Output of a DFT surrogate for possibly hypothetical materials

With ML-HSE06, we obtain for Cd4SSe3 (Fmmm) a predicted bandgap of 0.93 eV.
With ML-HSE06, we obtain for Y5Ga2O12 (Pmn2_1) an ε∞ of 4.16.
With ML-r²SCAN+rVV10 with HSE06 band edges, we obtain for Cu(001) on LiF(110) (rock salt structure) an n-type barrier height of 5.94 eV.
Calculations on migration of the oxygen vacancy in NiHfO3 (R3c) (ion charge: -2, path: the easiest) with ML-r²SCAN on a learned potential's paths yield an activation energy for migration of 0.95 eV.
With ML-r2SCAN, we obtain for Mn2AlC (P2_1/m) a direction-averaged coefficient of linear thermal expansion (CLTE) at room temperature of 10.4 ppm/K.
Calculations on monolayer MoSSe (S side down) on PdBi2 with ML-r²SCAN+rVV10 with HSE06 band edges (remark: this method failed a lab check) yield an n-type barrier height of 0.19 eV.
Calculations on Sr2MnO4 (I4/mmm) with ML-r²SCAN+U yield a bulk modulus K of 137 GPa.
Calculations on amorphous Si52Pb19Al15Zr14 oxide with ML-r²SCAN with HSE06's shift (remark: a learned potential made the glass; this method failed a lab check) yield a predicted Eg (Tauc) of 4.93 eV.
With an ML model of a dielectric-dependent hybrid + spin-orbit coupling, we obtain for the junction between β-Al0.5In0.25Ga1.25O3 and β-Ga1.25Al0.75O3 (substrate: β-Al0.75In0.5Ga0.75O3(001)) (remark: this method failed a lab check) a conduction band offset of β-Al0.75Ga1.25O3 with respect to β-Al0.5In0.25Ga1.25O3 of 0.37 eV.
Calculations on amorphous Zr0.8Sm0.2O1.9 on GaN with ML-r²SCAN with hybrid band edges (remark: a learned potential made the glass; this method failed a lab check; 4f levels left out) yield a conduction band offset of Zr0.8Sm0.2O1.9 with respect to GaN of 1.37 eV.
With ML-r²SCAN+rVV10, we obtain for the Pm-3m TmTl(100)/P-4m2 InGaP2(100) [zincblende (110)] interface (remark: this method failed a lab check) a work of separation of 2.68 J m⁻².
Calculations on amorphous SiO2/HfO2 with an oxide layer of 75% W and 25% Mg with ML-r2SCAN (remark: a learned potential made the glass; this method failed a lab check; the HfO2 is largely crystalline) yield a ΔVT of -0.194 V.